# Properties predicted by machine learning for known or invented materials

ML-r2SCAN+rVV10 with HSE06 band edges run on film of cubic RuAl(110) on rhombohedral RbSmSe2(10-14), coincidence cell 2 (remark: this method failed a lab check; 4f levels left out) finished: n-type Schottky barrier height = 0.76 eV
ML-r2SCAN meta-GGA run on Y2AuSb4 in P-4m2 finished: bulk resistivity at room temperature = 28.2 uOhm cm
ML-HSE06 hybrid DFT run on KGaS3 in P-31m finished: electronic contribution to the dielectric constant = 4.02
ML-HSE06 hybrid DFT run on Rb6CrW2O12 in P-1 finished: estimated E_g = 3.85 eV